Machine-learning estimates, not calculations

With surrogate r²SCAN+rVV10, we obtain for P4132 Nb3Al2C(110) on Pm-3m ScRh3(110) a work of separation of 5.4 J m⁻².